Values estimated by a neural network for known or invented materials (not calculations):

Calculations on Zr3S (space group Cm) with ML-r²SCAN+rVV10 yield an elastic modulus c44 of 60.7 GPa. Calculations on AgPdPt (space group P3m1) with ML-r2SCAN meta-GGA yield an elastic modulus c44 of 37.4 GPa. Calculations on ReO3-type scandium fluoride with ML-r2SCAN meta-GGA yield an elastic modulus c44 of 29.2 GPa. Calculations on Ca2SnIrO6 (space group C2/m, monoclinic) with ML-r2SCAN meta-GGA yield an elastic modulus c44 of 74.4 GPa. With ML-r2SCAN meta-GGA, we obtain for LaCoGe2 (space group Pnc2, orthorhombic) an elastic modulus c44 of 57.2 GPa. With ML-r2SCAN meta-GGA, we obtain for Ba8Cu4Si2Pd (space group I-4m2, tetragonal) an elastic modulus c44 of 9.3 GPa. Calculations on C12F32O22Yb2 (space group P-1, triclinic) with ML-r²SCAN+rVV10 yield an elastic modulus c44 of 7.7 GPa. Calculations on Co3RhO (space group Pm-3m) with ML-r2SCAN meta-GGA yield an elastic modulus c44 of 65.8 GPa. Calculations on In3Fe (space group Immm, orthorhombic) with ML-r2SCAN meta-GGA yield an elastic modulus c44 of 28.0 GPa. Calculations on Na6C5 (space group C2/c, monoclinic) with ML-r2SCAN meta-GGA yield an elastic modulus c44 of 12.7 GPa. With ML-r²SCAN+U, we obtain for RaCd2V2O8 (space group I41/acd, tetragonal) an elastic modulus c44 of 35.3 GPa. Calculations on Sr3LaO4 (space group C2/m, monoclinic) with ML-r2SCAN meta-GGA yield an elastic modulus c44 of 61.8 GPa. Calculations on Sc2SiSe (space group R-3m) with ML-r2SCAN meta-GGA yield an elastic modulus c44 of 62.9 GPa. With ML-r²SCAN+rVV10, we obtain for PoS2O8 (space group P21/c, monoclinic) an elastic modulus c44 of 23.0 GPa. With ML-r²SCAN+rVV10, we obtain for C9H18BrN (space group P21, monoclinic) an elastic modulus c44 of 4.1 GPa. With ML-r²SCAN+rVV10, we obtain for YIn2Bi2 (space group P63/mmc, hexagonal) an elastic modulus c44 of 17.4 GPa. With ML-r²SCAN+rVV10, we obtain for ScAgBi2 (space group P4/nmm, tetragonal) an elastic modulus c44 of 21.2 GPa. With ML-r²SCAN+U, we obtain for Mg2CoP2O8 (space group Cmce, orthorhombic) an elastic modulus c44 of 66.3 GPa. Calculations on Pd5In2Bi (space group I4/mmm) with ML-r2SCAN meta-GGA yield an elastic modulus c44 of 47.6 GPa. Calculations on C12H16CaN12O16Rb2 (space group C2/m) with ML-r²SCAN+rVV10 yield an elastic modulus c44 of 7.0 GPa. With ML-r²SCAN+rVV10, we obtain for CaY2InN (space group P4/mmm, tetragonal) an elastic modulus c44 of 67.0 GPa. With ML-r2SCAN meta-GGA, we obtain for Ni18Ag2B3Au (space group P6/mmm, hexagonal) an elastic modulus c44 of 67.9 GPa. With ML-r²SCAN+rVV10, we obtain for Cu2BeBaTe4 (space group I-42m, tetragonal) an elastic modulus c44 of 16.0 GPa. With ML-r2SCAN meta-GGA, we obtain for MnRhAs2 (space group P-3m1, trigonal) an elastic modulus c44 of 60.5 GPa.